# Output of a DFT surrogate

ML-r2SCAN meta-GGA run on Si(001)–OsO₂ interface, with interfacial Ga finished: interface energy = -3.32 J/m²
ML-r²SCAN+rVV10 run on NaNdS₂(101̄4) slab [R3̄m], from the bulk band edges (remark: 4f levels left out) finished: ionization energy = 5.38 eV
ML-r²SCAN+rVV10 with HSE06 band edges run on TiTe₂/single-layer PdSe₂ (remark: this method failed a lab check) finished: electron barrier = 1.28 eV
ML-HSE06 hybrid DFT run on Co2Bi5Nb4O21 [C2] finished: electronic permittivity = 6.32
ML-r2SCAN meta-GGA run on U₂MgCu₂ [Immm] finished: energy of formation = 0.06 eV/atom
ML-r²SCAN and r²SCAN+rVV10 run on CuAlGeSe₄ [I4̄] finished: electronic permittivity = 7.98
ML-r²SCAN+rVV10 run on glassy hafnium aluminum oxide (Al/(Hf+Al) = 0.27) (remark: a learned potential made the glass) finished: density = 8.20 g/cm³
ML-r2SCAN meta-GGA run on HfIn [Cmcm], In and Hf on each other's sites, charge: 0 finished: energy to exchange two nearby atoms = 1.82 eV